{"compound": "La2Si2O7", "space_group": "Pnma", "method": "ML-PBEsol", "electronic dielectric constant": 3.56}
{"compound": "BaGe3Se4", "space_group": "Pm", "method": "ML-r2SCAN and r2SCAN+rVV10", "electronic dielectric constant": 11.1}
{"compound": "TlAs2O6", "space_group": "P-31m", "method": "ML-HSE06", "electronic dielectric constant": 3.90}
{"compound": "NH4Ge3O4(BO4)", "space_group": "P-1", "method": "ML-HSE06, on the structure from r2SCAN", "electronic dielectric constant": 2.65}
{"compound": "InMoO4F", "space_group": "C2/m", "method": "ML-HSE06", "electronic dielectric constant": 2.79}
{"compound": "YF4", "space_group": "P21/c", "method": "ML-r2SCAN+U+rVV10 and HSE06", "electronic dielectric constant": 2.62}
{"compound": "Rb2Zr3OF12", "space_group": "R-3m", "method": "ML-r²SCAN", "electronic dielectric constant": 2.50}
{"compound": "Mg3Ta4O12", "space_group": "P21", "method": "ML-HSE06", "electronic dielectric constant": 4.96}